Surrogate-model predictions

Within ML-predicted r²SCAN+rVV10, a film of ZrIr₃(100) [Pm3̄m] on IrP₃(100) [Im3̄] (remark: this method failed a lab check: work of separation) is found to have a work of separation of 4.77 J/m².
Within ML-predicted r²SCAN+rVV10, a film of BaPdS₂(110) [Cmcm] on SrUO₄(011̄2) [R3̄m] is found to have a work of separation of 0.71 J/m².
Within ML-predicted r²SCAN+rVV10, a film of Ga(001) [Cmce] on Nb₃Sn(111) [Pm3̄n] is found to have a work of separation of 3.75 J/m².
a film of LaSb(100) [Fm3̄m] on ZrPtGe(001) [Pnma] was studied in ML-predicted r²SCAN+rVV10, where its work of separation equals 1.85 J/m².
R-3m Ti5Al2C3(0001) on Fm-3m Li2S(110) was studied in ML-predicted r²SCAN+rVV10 (remark: this method failed a lab check: work of separation), where its work of separation equals 1.54 J/m².
Within ML-predicted r²SCAN+rVV10, a film of Os(101̄1) [P6₃/mmc] on MgGeO₃(110) [C2/c] (remark: this method failed a lab check: work of separation) is found to have a work of separation of 1.39 J/m².
the MgF₂(100) (rutile structure)–V(110) interface was studied in ML-predicted r²SCAN+rVV10 (remark: this method failed a lab check: a work of adhesion's change between two substrates), where its work of separation equals 0.81 J/m².
P4/mmm TaRu(110) on R-3m Sb(0001) was studied in ML-predicted r²SCAN+rVV10, where its work of separation equals 2.04 J/m².
Within ML-predicted r²SCAN+rVV10, a film of TaRu(101) [P4/mmm] on Sc₂Si₂O₇(010) [C2/m] (remark: this method failed a lab check: work of separation) is found to have a work of separation of 1.79 J/m².
the Ta₂C(011̄2) (anti-CdI2 structure)–Au(111) interface was studied in ML-predicted r²SCAN+rVV10 (remark: this method has passed no lab check, and failed one on pairs that react), where its work of separation equals 3.4 J/m².
a film of Pt₂Si(101) [I4/mmm] on Ti₃InN(111) [Pm3̄m] was studied in ML-predicted r²SCAN+rVV10, where its work of separation equals 3.68 J/m².
Within ML-predicted r²SCAN+rVV10, Fm-3m PbS(110) on I-42m Cu2CdSiTe4(001) is found to have a work of separation of 0.62 J/m².
Within ML-predicted r²SCAN+rVV10, a film of AlInAs₂(100) [P4̄m2] [zincblende (110)] on Sr₃SiO(100) [Pnma] is found to have a work of separation of 0.97 J/m².
Within ML-predicted r²SCAN+rVV10, a film of CoGe₂(110) [Cmce] on Pd(110) [Fm3̄m] is found to have a work of separation of 3.86 J/m².
Within ML-predicted r²SCAN+rVV10, a film of PtSb(101̄0) [P6₃/mmc] on CuInSe₂(101) [I4̄2d] (remark: this method failed a lab check: work of separation) is found to have a work of separation of 0.66 J/m².
Within ML-predicted r²SCAN+rVV10, a film of Ti₅Al₂C₃(0001) [R3̄m] on Pd₄S(001) [P4̄2₁c] is found to have a work of separation of 5.22 J/m².
Within ML-predicted r²SCAN+rVV10, a film of TiB₂(0001) [P6/mmm] on CuRhO₂(112̄0) [R3̄m] (remark: this method failed a lab check: work of separation) is found to have a work of separation of 5.93 J/m².
a film of ZrSi₂(001) [Cmcm] on NbP(001) [I4₁md] was studied in ML-predicted r²SCAN+rVV10, where its work of separation equals 3.65 J/m².
Pm-3m ErMg(110) on Pnma Ni2Ge(100) was studied in ML-predicted r²SCAN+rVV10, where its work of separation equals 3.19 J/m².
Within ML-predicted r²SCAN+rVV10, Pm-3m KZnF3(100) on F-43m InP(110) is found to have a work of separation of 0.71 J/m².
Within ML-predicted r²SCAN+rVV10, a film of Fe₃Si(110) [Fm3̄m] on Cu₃TaSe₄(110) [P4̄3m] (remark: this method failed a lab check: work of separation) is found to have a work of separation of 1.23 J/m².
Within ML-predicted r²SCAN+rVV10, a film of LaS(100) [Fm3̄m] on PbF₂(111) [Fm3̄m] (remark: this method failed a lab check: work of separation) is found to have a work of separation of 0.97 J/m².
Within ML-predicted r²SCAN+rVV10, a film of Ti₂O₃(112̄0) [R3̄c] on TiC(100) [Fm3̄m] is found to have a work of separation of 2.64 J/m².
P-6m2 WC(10-10) on R-3m Sb(01-15) was studied in ML-predicted r²SCAN+rVV10, where its work of separation equals 1.59 J/m².
Within ML-predicted r²SCAN+rVV10, a film of Ba₃SnO(110) [Pm3̄m] on YCu₅(101̄0) [P6/mmm] is found to have a work of separation of 1.18 J/m².
Within ML-predicted r²SCAN+rVV10, a film of ZrPtGe(001) [Pnma] on WB₂(0001) [P6₃/mmc] is found to have a work of separation of 4.6 J/m².
Within ML-predicted r²SCAN+rVV10, a film of NaF(100) [Fm3̄m] on InGaP₂(112) [P4̄m2] [zincblende (110)] is found to have a work of separation of 0.32 J/m².
Pm-3m VIr3(100) on Fm-3m KCl(100) was studied in ML-predicted r²SCAN+rVV10 (remark: this method failed a lab check: work of separation), where its work of separation equals 0.57 J/m².
Within ML-predicted r²SCAN+rVV10, Pm-3m BaMoO3(100) on Fd-3m PrPt2(100) is found to have a work of separation of 2.89 J/m².
Fm-3m Ni(111) on Fm-3m SrF2(111) was studied in ML-predicted r²SCAN+rVV10 (remark: this method failed a lab check: work of separation), where its work of separation equals 0.6 J/m².
a film of SrSn(001) [Cmcm] on Sm(0001) [P6₃/mmc] was studied in ML-predicted r²SCAN+rVV10, where its work of separation equals 1.5 J/m².
Fm-3m HfN(100) on P-4m2 AlInP2(112) [zincblende (110)] was studied in ML-predicted r²SCAN+rVV10 (remark: this method failed a lab check: work of separation), where its work of separation equals 1.61 J/m².